monolayer SnS on Tl(0001) by ML-r2SCAN+rVV10 => rigid work of separation 0.49 J m-2
V3In2O2 (R-3m), neutral O vacancy, O-rich by ML-DFT-r2SCAN => E_f 4.74 eV